1. CaZnSi2O6 [C2/c, monoclinic], In substitutional on Zn (InZn), in the growth that favours it most: ML-r2SCAN with HSE06 band edges (remark: further charges may be stable) midgap formation energy -0.1 eV
2. Rb2Ag4S3 [C2/m, monoclinic], O substitutional on S (OS), in the growth that favours it most: ML-r2SCAN with HSE06 band edges (remark: further charges may be stable) midgap formation energy 1.5 eV
3. CdTe [F-43m], interstitial K: an ML model of the study of a defect (r2SCAN, against HSE06's band edges) (remark: further charges may be stable) E_f(defect) at EF = (EV + EC)/2 for the most favorable chemical potentials 0.8 eV
4. Ba3V2S8 [C2/c, monoclinic], As substitutional on S (As_{S}), in the growth that favours it most: ML-r2SCAN+rVV10 with HSE06 band edges (remark: further charges may be stable) midgap formation energy 1.9 eV
5. Sn3I4Br2 [Fdd2, orthorhombic], S substitutional on I (SI): an ML model of the study of a defect (r2SCAN+rVV10, against HSE06's band edges, with one trapped carrier's self-interaction removed) (remark: further charges may be stable) E_f(defect) at EF = (EV + EC)/2 for the most favorable chemical potentials 0.0 eV
6. ordered Cd0.5Zn0.5Te [Cm, monoclinic], Dy substitutional on Cd (DyCd), in the growth that favours it most: ML-r2SCAN+rVV10 with HSE06 band edges (remark: further charges may be stable) midgap formation energy 1.3 eV
7. C5H5CoN2S2 [P-1, triclinic], antisite Co on the C sublattice (CoC), in the growth that favours it most: ML-r2SCAN with HSE06 band edges (remark: further charges may be stable) midgap formation energy 2.4 eV
8. orthorhombic inverse perovskite Ca3SiO [Pnma, orthorhombic], Cu at an interstitial site (Cu_{i}), in the growth that favours it most: ML-r2SCAN with HSE06 band edges (remark: further charges may be stable) midgap formation energy 2.2 eV
9. La3Pr2Y3O12 [R-3, rhombohedral], Nb substitutional on Pr (NbPr), in the growth that favours it most: ML-r2SCAN with HSE06 band edges (remark: further charges may be stable) midgap formation energy -0.7 eV
10. InScO3 [P6_3/mmc, hexagonal], Cl substitutional on O (ClO), in the growth that favours it most: ML-r2SCAN with HSE06 band edges (remark: further charges may be stable) midgap formation energy 1.3 eV
11. BaAgSb [P6_3/mmc, hexagonal], Sr substitutional on Ag (SrAg), in the growth that favours it most: ML-r2SCAN+rVV10 with HSE06 band edges (remark: further charges may be stable) midgap formation energy 1.6 eV
12. BiInTe3 [P2_1/m, monoclinic], Al at an interstitial site (Al_{i}): an ML model of the study of a defect (r2SCAN+rVV10, against HSE06's band edges) (remark: further charges may be stable) E_f(defect) at EF = (EV + EC)/2 for the most favorable chemical potentials 0.7 eV
13. IrSbP [P2_1/c, monoclinic], As substitutional on P (AsP), in the growth that favours it most: ML-r2SCAN with HSE06 band edges (remark: further charges may be stable) midgap formation energy 0.1 eV
14. PtSi3P2 [P1, triclinic], H at an interstitial site (H_{i}), in the growth that favours it most: ML-r2SCAN with HSE06 band edges (remark: further charges may be stable) midgap formation energy 1.3 eV
15. AlNb3O6 [P63/mcm], interstitial H: an ML model of the study of a defect (r2SCAN, against HSE06's band edges) (remark: further charges may be stable) E_f(defect) at EF = (EV + EC)/2 for the most favorable chemical potentials 1.8 eV
16. Li3BAs2 [P2_1/c, monoclinic], vanadium substitutional on Li, in the growth that favours it most: ML-r2SCAN with HSE06 band edges (remark: further charges may be stable) midgap formation energy 2.5 eV
17. LaNiPuO6 [P-31c], O vacancy, in the growth that favours it most: ML-r2SCAN with HSE06 band edges (remark: further charges may be stable) midgap formation energy 0.9 eV
18. PbZrO3 [Pbam], interstitial H: an ML model of the study of a defect (r2SCAN, against HSE06's band edges) (remark: further charges may be stable) E_f(defect) at EF = (EV + EC)/2 for the most favorable chemical potentials 0.7 eV
19. Sr2TiSi2O8 [P4bm, tetragonal], Tb substitutional on Sr (TbSr), in the growth that favours it most: ML-r2SCAN with HSE06 band edges (remark: further charges may be stable) midgap formation energy -0.7 eV
20. Cu2MgGeSeS3 [Cm, monoclinic], H at an interstitial site (H_{i}): an ML model of the study of a defect (r2SCAN, against HSE06's band edges) (remark: further charges may be stable) E_f(defect) at EF = (EV + EC)/2 for the most favorable chemical potentials 1.8 eV
21. In2AlP3 [Cc], C on P's site, in the growth that favours it most: ML-r2SCAN+rVV10 with HSE06 band edges (remark: further charges may be stable) midgap formation energy 1.8 eV
22. Fe2O3 [Ia-3, cubic], Na at an interstitial site (Na_{i}): an ML model of the study of a defect (r2SCAN, against HSE06's band edges) (remark: further charges may be stable) E_f(defect) at EF = (EV + EC)/2 for the most favorable chemical potentials 2.1 eV
23. CdAl2S4 [I-4, tetragonal], B substitutional on Al (BAl): an ML model of the study of a defect (r2SCAN+rVV10, against HSE06's band edges) (remark: further charges may be stable) E_f(defect) at EF = (EV + EC)/2 for the most favorable chemical potentials 0.8 eV
24. K2MgSiS4 [Pnma, orthorhombic], P substitutional on S (PS), in the growth that favours it most: ML-r2SCAN+rVV10 with HSE06 band edges (remark: further charges may be stable) midgap formation energy 1.3 eV
25. Hf2Pd2AlSb [I-42d, tetragonal], O substitutional on Sb (OSb), in the growth that favours it most: ML-r2SCAN with HSE06 band edges (remark: further charges may be stable) midgap formation energy 5.4 eV
26. Mg2Zr3O8 [P6_3mc, hexagonal], H at an interstitial site (H_{i}): an ML model of the study of a defect (r2SCAN, against HSE06's band edges) (remark: further charges may be stable) E_f(defect) at EF = (EV + EC)/2 for the most favorable chemical potentials 0.1 eV
27. ordered CdSe0.5S0.5 [P-4m2, tetragonal], O substitutional on S (OS): an ML model of the study of a defect (r2SCAN, against HSE06's band edges, with one trapped carrier's self-interaction removed) (remark: further charges may be stable) E_f(defect) at EF = (EV + EC)/2 for the most favorable chemical potentials 0.8 eV
28. Ga6Te5Se [P-62m, hexagonal], Li substitutional on Ga (LiGa), in the growth that favours it most: ML-r2SCAN+rVV10 with HSE06 band edges (remark: further charges may be stable) midgap formation energy 1.0 eV
29. Sr2HfO4 [Pbam], O vacancy, in the growth that favours it most: ML-r2SCAN with HSE06 band edges (remark: further charges may be stable) midgap formation energy -0.8 eV
30. Cd4Te3Sn [P-43m, cubic], vacancy on the Sn sublattice (VSn), in the growth that favours it most: ML-r2SCAN+rVV10 with HSE06 band edges (remark: further charges may be stable) midgap formation energy 1.0 eV
31. GeTe2 [I-42d, tetragonal], Cl at an interstitial site (Cl_{i}): an ML model of the study of a defect (r2SCAN, against HSE06's band edges) (remark: further charges may be stable) E_f(defect) at EF = (EV + EC)/2 for the most favorable chemical potentials 1.3 eV